Estimated by a model fitted to DFT

I4/mmm Gd₂BiO₂ (001)/P6₃/mmc ZrNi₃ (101̄1) interface by ML-r2SCAN+rVV10 → ideal work of separation (W_sep) 3.09 J/m²
I4/mmm Bi2O2Te(101) on R-3m Sr2NI(0001) by ML-r2SCAN+rVV10 → ideal work of separation (W_sep) 0.21 J/m²
P6₃/mcm Zr₅Si₃ (0001)/Cmcm Pd₃Te₂ (021) interface by ML-r2SCAN+rVV10 → ideal work of separation (W_sep) 3.82 J/m²
Pm-3n W(100) on P63/mmc InSe(0001) by ML-r2SCAN+rVV10 (remark: this method failed a lab check: work of separation) → ideal work of separation (W_sep) 1.87 J/m²
R3̄ MgPSe₃ (0001)/F4̄3m BP (111)A interface by ML-r2SCAN+rVV10 → ideal work of separation (W_sep) 0.97 J/m²
Pm3̄n Nb₃Au (110)/F4̄3m GaSb (110) interface by ML-r2SCAN+rVV10 (remark: this method failed a lab check: work of separation) → ideal work of separation (W_sep) 2.71 J/m²
Hf (0001)/N-terminated Ta₂N (0001) (ε-Fe2N type) by ML-r2SCAN+rVV10 (remark: this method has passed no lab check, and failed one on pairs that react) → separation work 5.42 J/m²
P6₃/m Ti₃Se₄ (101̄0)/Fm3̄m Cs₂PtCl₆ (110) interface by ML-r2SCAN+rVV10 (remark: this method failed a lab check: work of separation) → ideal work of separation (W_sep) 1.17 J/m²